According to an ML model of the study of adsorption in HSE06 (starting from r2SCAN's structures), the (114) surface of CaCo2Zn10Sn3 (space group P4/mmm) has an adsorption energy of H by HSE06 of -0.49 eV.
At the ML-RPBE level, the (10-10) Re6IrB3 surface (space group #186) shows an adsorption energy of O by RPBE of -1.02 eV.
According to ML-RPBE, the (01-15) Ti2Fe3Al surface (space group #166) has an adsorption energy of N by RPBE of -1.80 eV.
At the ML-RPBE level, the (100) zirconium disulfide surface (space group #227) shows an adsorption energy of H by RPBE of 0.17 eV.
At the ML-RPBE level, the (211) Mn3Al surface (space group #223) shows an adsorption energy of H by RPBE of -0.52 eV.
At the ML model of the study of adsorption in HSE06 (starting from r2SCAN's structures) level, the (10-1) surface of Ba2Be2ZrO6 (space group C2/m) shows an adsorption energy of F by HSE06 of 0.96 eV.
According to an ML model of the study of adsorption in HSE06 (starting from r2SCAN's structures), the (3-1-21) YBiMg2O6 surface (space group #146) has an adsorption energy of H2O by HSE06 of -1.29 eV.
According to ML-RPBE, the (105) surface of Sr5In9Ag3Sn3 (space group I4/mmm) has an adsorption energy of CO by RPBE of -0.35 eV.
According to ML-RPBE, the (001) Y2PtGa2 surface (space group #12) has an adsorption energy of C by RPBE of 2.34 eV.
According to ML-RPBE, the (10-1) surface of Pd5Mg2S7 (space group C2) has an adsorption energy of OH by RPBE of 0.23 eV.
According to an ML model of the study of adsorption in HSE06 (starting from r2SCAN's structures), the (11-2) FrRbVS3 surface (space group #12) has an adsorption energy of CO by HSE06 of -0.25 eV.
At the ML-RPBE level, the (100) surface of CoNi2Zn3 (space group Pnma) shows an adsorption energy of H by RPBE of -0.40 eV.